{"formula": "NaLi3La4S4O4", "sg": "P4/nmm", "xc": "ML-r2SCAN", "sum of IR intensities [km/mol]": 11000}
{"formula": "O4S3Sc4", "sg": "Amm2", "xc": "ML-r2SCAN with spin–orbit coupling", "spin-orbit-induced spin splitting in the conduction band [meV]": 0}
{"formula": "ZrAu2AsP", "sg": "P21/m", "xc": "ML-r2SCAN+rVV10", "stiffness coefficient c13 [GPa]": 89}
{"formula": "CsIn7K7O16Sc", "sg": "P1", "xc": "ML-r2SCAN with spin–orbit coupling", "r2SCAN-calculated gap including spin-orbit effects [eV]": 2.3}
{"formula": "CaNi13Si3SnV", "sg": "P1", "xc": "ML-r2SCAN", "ΘD [K]": 451}
{"formula": "AlGa2Hf2Ni3Y2", "sg": "P-4m2", "xc": "ML-r2SCAN", "cohesive energy including spin-orbit coupling [eV per atom]": 4.9}
{"formula": "MgO2Sr", "sg": "Cmcm", "xc": "ML-r2SCAN", "estimated ∂Eg/∂(ln V) [eV]": -5.2}
{"formula": "C6CoO6Y", "sg": "P6_3/mmc", "xc": "ML-r2SCAN", "high-frequency polarizability α∞ [Å³ per formula unit]": 21}
{"formula": "CeIO", "sg": "P4/nmm", "xc": "ML-HSE06", "optical refractive index": 2.1}
{"formula": "F7Rb3Th", "sg": "Cm", "xc": "ML-r2SCAN", "optical refractive index": 1.44}
{"formula": "LiRbS3Zr", "sg": "P2_1/m", "xc": "ML-r2SCAN+rVV10", "m*_DOS,h [mₑ]": 3.0}
{"formula": "C20H17Sb3O3", "sg": "P1", "xc": "ML-r2SCAN+rVV10", "∂Eg/∂p [meV/GPa]": -146}
{"formula": "filled skutterudite Fe4Sb12Tl", "xc": "ML-r2SCAN", "maximum atomic magnetic moment μ_max [Bohr magnetons]": 1.8}
{"formula": "TiTaSb4", "sg": "P6/mmm", "xc": "ML-r2SCAN", "−Re(ε)/Im(ε) at a wavelength of 633 nm": 0.0}
{"formula": "Pt2TaRu3", "sg": "Cmmm", "xc": "ML-r2SCAN", "bandwidth of hyperbolic dispersion [eV]": 0.00}
{"formula": "KEr2NaSe4", "sg": "Cmcm", "xc": "ML-r2SCAN", "gap to the next-higher conduction band [eV]": 0.0}